A fitted model's guesses for possibly hypothetical materials (not calculations)

1. NaZnSnSb (P6_1): ML-r2SCAN meta-GGA hole mass 0.3 m_e
2. InZrSbO6 (R32): ML-r²SCAN+rVV10 hole mass 4 m_e